Machine-learning estimates, not calculations

estimated HSE06 hybrid DFT run on monoclinic hafnium dioxide, N(i)-Al(Hf) complex finished: binding energy for EF at the CBM (positive means attraction) = -0.15 eV
ML-estimated HSE06 hybrid DFT run on alpha-aluminium oxide, C(i)-C(Al) complex finished: binding energy for (C(Al)–C(i)) (q = +1) formed from C(Al) (q = +1) + C(i) (q = 0) (positive means attraction) = 4.03 eV
ML-HSE06 hybrid DFT run on diamond-cubic Ge (Fd-3m), Br on Ge's site next to interstitial Mn finished: binding energy for EF at the VBM (positive means attraction) = 0.04 eV